Approximate values from a learned model for materials that may not exist:

We ran ML-r2SCAN on Zr2PtCu [#11] and found that its reflectance at 650 nm is 56.2 %.

We ran ML-r2SCAN and r2SCAN+rVV10 on CrOF [#61] and found that its ε_ion is 3.30.

When SrTiGe3O9 [#188] (evaluated at temperature T = 300 K) is calculated with ML-r2SCAN, the lattice component of thermal conductivity (κ_l) is 2.22 W/(m·K).

We ran ML-r2SCAN on Ba3Ir2O9 [#166] and found that its effective LO phonon energy ħω_LO is 38.6 meV.